These calculated values have been blurred a little, so none is exact

Formula  Case  Theory  Charge-state transition level (0/-1) under the CBM [eV]
monoclinic HfO2  Sc_{Hf}–W_{Hf}  approximate DFT-HSE06  2.32